| formula | space group | method | result |
|---|---|---|---|
| AsAu<sub>3</sub>O<sub>12</sub>P<sub>2</sub> | C2/c | ML-r2SCAN | intensity of the strongest infrared line 3410 km/mol |
| Ba2SrAl2N4 | P-1 | ML-PBEsol | estimated minimum direct band gap 1.58 eV |
| AgKPRb | P2<sub>1</sub>/m | ML-r2SCAN+rVV10 shifted to the HSE06 gap | direct optical absorption onset E<sub>onset</sub> at 1 μm⁻¹ 2.12 eV |
| Br<sub>3</sub>CaRb | Cmcm | ML-r2SCAN+rVV10 shifted to the HSE06 gap | c-axis refractive index at 589 nm 1.75 |